Machine-learning estimates, not calculations

ML-predicted HSE06 predicts that a complex of iron replacing a hafnium atom and tin on the hafnium site in monoclinic HfO2 (remark: shallow levels aren't counted) has a location of ε(0/-1) above the valence band edge of 1.14 eV.
surrogate HSE06 predicts that C on the O sublattice in the first coordination shell of Zn substituting for Zr in monoclinic ZrO2 (P21/c) (remark: shallow levels aren't counted) has a +6/+4 level, VBM-referenced of 0.26 eV.
ML-HSE06 predicts that the Ge_Al-Nb_Al complex in α-Al2O3 (remark: shallow levels aren't counted) has a -1/-2 thermodynamic level (from VBM) of 7.2 eV.
estimated HSE06 predicts that In on the C sublattice paired with a single C atom replacing Si at nearest-neighbour distance in 4H-SiC (remark: shallow levels aren't counted) has a ε(0/-1) − E_V of 1.9 eV.